Surrogate-model predictions

Task: estimate the surrogate DFT (r2SCAN) result for interstitial antimony (Sb_{i}) diffusion in fluorite-type calcium fluoride in #225 (q = +3).
Answer: migration barrier 2.08 eV